Learned estimates of DFT results for possibly hypothetical materials (not first-principles results).

ML-r2SCAN predicts that a dilute Sr impurity in face-centered cubic platinum has a solution energy E_sol (elemental solute reference) of -0.4 eV.

ML-r2SCAN+rVV10 gives monolayer h-BN on Sn(101) an energy per unit area to separate the interface into unrelaxed slabs of 0.3 J m⁻².

ML-r2SCAN gives W6MgO12(11-26) surface (R3) (from the bulk band edges) an ionization potential of 5.8 eV.

ML-r2SCAN gives SrGdTePdPt8 (Pnma) a formation energy from the elements of -0.7 eV atom⁻¹.

ML-HSE06 + SOC predicts that the InP/In0.625Al0.375As0.4375P0.5625 heterojunction on GaAs0.3125Sb0.6875(001) (remark: this method failed a lab check) has a conduction band offset (In0.625Al0.375As0.4375P0.5625 relative to InP) of 0.3 eV.

ML-HSE06 gives Ge3MoO8 (P2/c) a high-frequency dielectric constant of 4.6.

ML-r2SCAN+U gives Ti2GeTc3O12 (I41md) an effective mass of holes of 3.0 mₑ.

ML-r2SCAN gives the (11-1) surface of Bi2Te3 (P21/c) (from the bulk band edges) an ionization potential of 5.1 eV.

ML-r2SCAN predicts that a film of Nb3Mo on a-Al2O3 (remark: a learned potential made the glass; this method failed a lab check) has a Φm,eff of 3.9 eV.

ML-r2SCAN+U predicts that V16Zn15BiS48 (P1) has an estimated energy gap of 0.3 eV.

ML-HSE06 + SOC predicts that the GaAs1−xSbx (x = 0.5625)/AlAs1−xSbx (x = 0.25) heterojunction on GaAs(001) (remark: this method failed a lab check) has a valence band offset (GaAs0.4375Sb0.5625 relative to AlAs0.75Sb0.25) of 0.8 eV.

ML-r2SCAN on a learned potential's paths gives O_i migration in Be3ZnO4 (R3m) (path: the easiest) a diffusion energy barrier of 0.7 eV.

ML-HSE06 + SOC predicts that the ZnO/AlxGa1−xN (x = 0.8125) heterojunction on In0.0625Ga0.9375N(0001) (remark: this method failed a lab check) has a valence band offset (ZnO relative to Al0.8125Ga0.1875N) of 0.5 eV.

ML-r2SCAN+rVV10 predicts that amorphous Hf65Si19Zr16 oxide (remark: a learned potential made the glass) has a ΔEf of -3.6 eV atom⁻¹.

ML-r2SCAN gives Ga3AuSc3 (C2/m) a formation energy from the elements of -0.7 eV atom⁻¹.

ML-r2SCAN predicts that Zr2NiO5 (Cmcm) has a r2SCAN electronic dielectric constant of 4.4.

ML-r2SCAN predicts that V2Co2Ge5Ir(211) surface (P4/nmm) has an E_surf of 1.4 J m⁻².

ML-r2SCAN+rVV10 predicts that glassy Ta–Te (27 at.% Ta and 73 at.% Te) (remark: a learned potential made the glass) has a dens. of 7.0 g/cm^3.

ML-r2SCAN gives BAs(110) covered by HfGe2 an energy per unit interface area of 0.9 J m⁻².

ML-HSE06 on a learned potential's paths predicts that F migration by the vacancy mechanism in NaThSe2F (P21/m) (charge: -1, path: the easiest) has a diffusion energy barrier of 0.9 eV.

ML-r2SCAN predicts that the (0001) surface of FeS (iron(II) sulfide) (P6_3/mmc) has an ionization potential of 5.2 eV.

ML-HSE06 gives Mg_Al in Al2CdTe4 (I-4) (remark: further charges may be stable) a (0/-) CTL above the VBM of 0.2 eV.

ML-r2SCAN+rVV10 gives the (110) surface of Fr2AsBr5 (I4mm) an ionization potential of 6.0 eV.

ML-r2SCAN predicts that Li2KAs(010) surface (Pmmn) has an ionization potential of 2.4 eV.